Estimated by a model fitted to DFT

compound  method  remark  work of separation W_sep [J m⁻²]
CsCl-type LiTl(110)/cubic Na₂Se(110) stack  ML-predicted r2SCAN+rVV10  this method failed a lab check: work of separation  0.8
tetragonal WSi₂(101)/hexagonal ZnO(0001)A stack  ML-predicted r2SCAN+rVV10  this method failed a lab check: work of separation  2.23
cubic LuMg(100)/orthorhombic Ti₉Se₂(100) stack  ML-predicted r2SCAN+rVV10  -  2.87
cubic LaSn₃(100)/tetragonal Ti₅Se₄(110) stack  ML-predicted r2SCAN+rVV10  -  1.05
I4/m Nb5Se4(110) on I4/mcm TiSb2(110)  ML-predicted r2SCAN+rVV10  -  1.06
cubic SrHg(100)/tetragonal Zr₃Si(100) stack  ML-predicted r2SCAN+rVV10  -  2.35
Sb(0001) bonded to BaO-ended BaSnO₃(001)  ML-predicted r2SCAN+rVV10  this method failed a lab check: a work of adhesion's change between two substrates  0.44
rock-salt MgO(100)/cubic CsCl(100) stack  ML-predicted r2SCAN+rVV10  -  0.31
cubic K₂SnCl₆(111)/tetragonal HfO₂(101) stack  ML-predicted r2SCAN+rVV10  -  0.49
β-Mo₂N(100)/hexagonal LiPd(10-10) stack  ML-predicted r2SCAN+rVV10  -  3.02
Cmcm ZrSi2(010) on P4/mmm TiAl(001)  ML-predicted r2SCAN+rVV10  -  5.15
orthorhombic LaRh(010)/tetragonal Mo₃B₂(100) stack  ML-predicted r2SCAN+rVV10  -  2.51
cubic Ir(111)/tetragonal CuBSe₂(103) stack  ML-predicted r2SCAN+rVV10  this method failed a lab check: work of separation  1.76
cubic ScSb(100)/B2 ErMg(100) stack  ML-predicted r2SCAN+rVV10  -  1.86
P63/mmc Ti2InN(0001) on Fm-3m Co2MnGa(111)  ML-predicted r2SCAN+rVV10  -  5.19
hexagonal Sc₅Si₃(10-10)/hexagonal LaCu₂(10-11) stack  ML-predicted r2SCAN+rVV10  -  2.36
Y(0001) bonded to LiGaO₂(010)  ML-predicted r2SCAN+rVV10  this method failed a lab check: a work of adhesion's change between two substrates  2.7
NiAl(110) bonded to Sn-ended CaSnO₃(010)  ML-predicted r2SCAN+rVV10  this method failed a lab check: a work of adhesion's change between two substrates  2.23
orthorhombic CaAg(001)/orthorhombic NiSi(001) stack  ML-predicted r2SCAN+rVV10  -  2.19
hexagonal VP(10-10)/orthorhombic Fe₃Al₂Si₄(001) stack  ML-predicted r2SCAN+rVV10  -  3.41
P63/mmc Zr(0001) on Pnma CaZrO3(100)  ML-predicted r2SCAN+rVV10  this method failed a lab check: work of separation  2.27
tetragonal TaP(001)/monoclinic Hf₂Te(001) stack  ML-predicted r2SCAN+rVV10  -  2.6
hexagonal WC(10-10)/cation-ordered rock-salt Li₃NbO₄(100) stack  ML-predicted r2SCAN+rVV10  this method failed a lab check: work of separation  0.95
Ta(110) bonded to N-ended MoN(11−20)  ML-predicted r2SCAN+rVV10  this method has passed no lab check, and failed one on pairs that react  4.31
hexagonal NbAu₂(10-10)/fcc Co(111) stack  ML-predicted r2SCAN+rVV10  -  4.66
orthorhombic TlI(001)/scheelite-type ZrGeO₄(112) stack  ML-predicted r2SCAN+rVV10  -  0.63
Pnnm NiSb2(010) on P63/mmc La(0001)  ML-predicted r2SCAN+rVV10  -  2.85
P4/mbm Hf3Ge2(110) on I4/mcm Mo5Si3(100)  ML-predicted r2SCAN+rVV10  -  4.25
hexagonal TiSe(10-10)/fcc Ni(100) stack  ML-predicted r2SCAN+rVV10  -  3.16
cubic ScAl₃(100)/β′-NbRu(101) stack  ML-predicted r2SCAN+rVV10  -  3.84
tetragonal Nb₅Se₄(100)/bcc Ta(100) stack  ML-predicted r2SCAN+rVV10  -  2.72
Be(0001) bonded to VC(110)  ML-predicted r2SCAN+rVV10  this method has passed no lab check, and failed one on pairs that react  4.22